Surrogate-model predictions

P-3m1 HfTe2(0001) on P6322 BaAl2O4(0001)
functional: ML-r2SCAN+rVV10
remark: this method failed a lab check: work of separation
work of separation: 0.39 J m-2

cubic strontium sulfide (100) covered by tetragonal cadmium germanium arsenide (110)
functional: ML-r2SCAN+rVV10
work of separation: 0.46 J m-2

I-4 Zr3Te(110) on Pnma CaZrO3(001)
functional: ML-r2SCAN+rVV10
remark: this method failed a lab check: work of separation
work of separation: 2.09 J m-2

cubic YPd₃ (111) covered by NiAs-type rhodium monotelluride (101̄0)
functional: ML-r2SCAN+rVV10
work of separation: 1.74 J m-2

trigonal silica (011̄1) covered by hexagonal tungsten carbide (112̄0)
functional: ML-r2SCAN+rVV10
remark: this method failed a lab check: work of separation
work of separation: 1.95 J m-2

hexagonal SrAg₅ (0001) covered by L12 ThRh₃ (111)
functional: ML-r2SCAN+rVV10
work of separation: 2.58 J m-2

tetragonal bismuth oxychloride (001) covered by hexagonal potassium arsenide (101̄1)
functional: ML-r2SCAN+rVV10
work of separation: 0.5 J m-2

orthorhombic Y₃Ge₅ (001) covered by face-centered cubic rhodium (110)
functional: ML-r2SCAN+rVV10
work of separation: 4.29 J m-2